Machine-learning estimates, not calculations

[ML-estimated HSE06] InP, Al_In–Cᵢ pair: association energy (EF at midgap, isolated defects minus complex) = 0.49 eV
[estimated HSE06] rutile SnO₂ (space group P4₂/mnm), Ca_Sn–Fᵢ pair (remark: shallow levels aren't counted): (+1/0) level relative to the valence band maximum = 0.37 eV
[estimated HSE06] AlN, V_N–Kᵢ pair: association energy ((V_N-Kᵢ) (q = +4) formed from V_N (q = +3) + Kᵢ (q = +1), isolated defects minus complex) = -1.04 eV
[ML-estimated HSE06] bixbyite In₂O₃ (space group Ia-3), C_In–W_In pair (remark: shallow levels aren't counted): (+2/+1) level relative to the valence band maximum = 2.49 eV